## amorphous SiO2/HfO2 with an oxide layer of 75% Ca and 25% Gd
ML-DFT-r2SCAN results
remark: a learned potential made the glass; this method failed a lab check; the HfO2 is largely crystalline
Vt shift: -0.781 V

## amorphous SiO₂/HfO₂ interface modified by an oxide layer of 75 at.% Ge and 25 at.% Tl on a cation basis
ML-DFT-r2SCAN results
remark: a learned potential made the glass; this method failed a lab check; the HfO2 is largely crystalline
Vt shift: -0.508 V